Surrogate-model predictions for possibly hypothetical materials (not simulated directly)

Formula	Symmetry	Case	Method	Remark	Trap level E_t − E_v (0/1−) [eV]
indium phosphide (InP)	No. 186	europium-on-indium substitution	ML-r²SCAN+rVV10 with HSE06 band edges	further charges may be stable	0.74
Si₂P₂W₂S₁₁	No. 14	tungsten vacancy	ML-r²SCAN+rVV10 with HSE06 band edges	further charges may be stable	0.84
HgCd3Te4	P-4m2	Li on Cd's site	ML-r²SCAN+rVV10 with HSE06 band edges	further charges may be stable	0.03
Mg₁₂Zn₃TcTe₁₆	No. 217	tellurium antisite on the zinc site	ML-HSE06	further charges may be stable	1.58
benzene (C₆H₆)	No. 1	hydrogen vacancy	ML-r²SCAN with HSE06 band edges	further charges may be stable	3.71
Cu2ZnGeS4	I-42m	F on S's site	ML-r²SCAN with HSE06 band edges	further charges may be stable	1.01
Mg₃Al₂S₆	No. 146	lithium-on-magnesium substitution	ML-DD-RSH-CAM	further charges may be stable	1.62
Sr₂CaO₃	No. 164	nitrogen-on-oxygen substitution	ML-r²SCAN with HSE06 band edges	further charges may be stable	2.58
K3NaSe4	Immm	K vacancy	ML-HSE06	further charges may be stable	0.59
BaMgBiF	P4/nmm	Co on Mg's site	ML-r²SCAN+rVV10 with HSE06 band edges	further charges may be stable	0.82
MgZnBeO3	Pna21	Mg vacancy	ML-r²SCAN with HSE06 band edges	further charges may be stable	1.50
In7BN8	Cm	In on N's site	ML-HSE06	further charges may be stable	1.55
Mg₂BeSe₃	No. 9	beryllium antisite on the selenium site	ML-HSE06	further charges may be stable	3.03
Sr6ZrO8	Fm-3m	Nb on Zr's site	ML-r²SCAN with HSE06 band edges	further charges may be stable	5.01
ZnSnAsP	No. 24	lithium-on-zinc substitution	ML-HSE06	further charges may be stable	0.02
Mg₃TeSe₂	No. 9	platinum-on-magnesium substitution	ML-r²SCAN+rVV10 with HSE06 band edges	further charges may be stable	1.92